According to ML-DFT (r2SCAN), Hf2Mn3MoN3 [P3m1, no. 156] has a DFT+SOC formation energy of -1.0 eV per atom.